Compound; Space group; Method; Predicted energy gap [eV]
Ce3In2Bi4; Pnnm; ML-HSE06; 0.0